Q: What does ML-r2SCAN give for ZnSO4·H2O(010) surface [C2/c] (from the bulk band edges)?
A: The ionization energy is 8.4 eV.